Estimates, from a fitted model

Table. ML-estimated bandgap [eV].
Zn2GeSe4 = 2.11
Bi3AsS5Br2 = 1.60
GeP2S6 = 2.78
La2GdCrO6 = 3.11
CsCl0.51Br0.49 = 7.39
La2K2As2S9 = 2.62
NdN2As2 = 1.50
LiCd4SbTe5Se = 1.13